compound	space group	system	functional	remark	donor level (+1/0) above Ev [eV]
K2RbV3Cu6S12	P21/c, no. 14	antisite vanadium on the sulfur sublattice	ML-DD-RSH-CAM	further charges may be stable	1.1